Machine-learning estimates (not first-principles results)

ML-r2SCAN run on Cu24Nb8LaCa3 (space group P2/m) finished: plasma frequency = 2.69 eV
ML-r2SCAN run on AuZr4C3 (space group P63/mmc) finished: shear modulus = 87 GPa
ML-r2SCAN run on SnAu5 (space group Cmmm) finished: plasma frequency = 6.93 eV
ML-HSE06 run on PdTe2O8 (space group C2221) finished: predicted band gap = 2.42 eV
ML-r2SCAN run on MoNb2Ti3B4 (space group P2/m) finished: energy of formation = -0.71 eV/atom
ML-r2SCAN with HSE06 band edges run on Mn2TaBa2O9 (space group P-421m), Al at the Mn position, at the defect's most favorable μ limit (remark: further charges may be stable) finished: formation energy with Fermi level in mid gap = 1.06 eV
ML-DD-RSH-CAM run on SiSeS (space group Pna21), F at the S position (remark: further charges may be stable) finished: transition level above valence band (+1/0) = 1.99 eV
ML-RPBE run on PdAl (space group C2/m), (010) surface finished: adsorption energy of O by RPBE = -0.64 eV
ML-HSE06 run on Ga2SbP (space group P-4m2), P-on-Ga antisite (remark: further charges may be stable) finished: transition level above valence band (0/-1) = 0.94 eV
ML-r2SCAN run on amorphous Zn51Y49 (remark: a learned potential made the glass; the modulus is about 15% above a fully relaxed glass's) finished: Young's modulus = 53 GPa
ML-HSEsol run on Cd8LiCs4TeI3Cl16 (space group P1) finished: electronic permittivity = 3.25
an ML model of the study of adsorption in HSE06 (starting from r2SCAN+rVV10's structures) run on Li2MgBeP2 (space group P-4m2), (100) surface finished: adsorption energy of CO by HSE06 = -0.45 eV
ML-r2SCAN with HSE06 band edges run on BaGe6 on AlP(001) (remark: this method failed a lab check) finished: electron barrier = 0.64 eV
ML-r2SCAN run on AlN(0001)–Ba interface finished: interface energy = 1.52 J/m²
ML-r2SCAN+rVV10 run on amorphous Si28Ge3Se57S12 (remark: a learned potential made the glass) finished: density = 3.14 g/cm³
ML-r2SCAN run on Ca2Sm21ScAs3Rh13 (space group I4/m) finished: bulk modulus = 67 GPa